ML-r2SCAN+rVV10 predicts that La4Ni4TePbI3 [P42/mmc, #131] has a N(E_F) of 0.400 per eV per atom. ML-r²SCAN predicts that CeMgAlAu2 [P4/mmm] has a N(E_F) of 0.672 per eV per atom. ML-r2SCAN+U gives Pu2RbCs3Cl9 [C2/m, #12] a N(E_F) of 0.483 per eV per atom. ML-r²SCAN predicts that Pt2Co3Fe3 [R-3m, #166] has a N(E_F) of 0.601 per eV per atom.